This document contains no calculations or measurements, only machine-learned estimates of what each named method would give. Some random noise has been added.

Density functional theory with surrogate HSE06 puts the neutral complex binding energy for the nearest-neighbour configuration of substitutional Ga and vanadium substituting for Si in silicon at 1.3 eV.
For the neutral-state binding energy of a pair of adjacent defects in Al2O3 (R-3c) comprising Ge substituting for Al and the Cr_i defect, surrogate HSE06 yields 1.3 eV.
Note that the surrogate r2SCAN+rVV10 relaxed separation energy per unit area for a layer of RuAl(110) on a substrate of SrHfO3(001) (orthorhombic perovskite structure) with Al at 7.4 atoms per nm² sandwiched between them (remark: this method failed a lab check: a work of adhesion's change between two substrates) is 1.9 J/m2.
Here the pair binding energy (neutral charge states, negative if unbound) for the nearest-neighbour configuration of Fe occupying one Ge site and the W_Ge substitutional defect in SiGe (F-43m) is given by surrogate HSE06 as 0.4 eV.
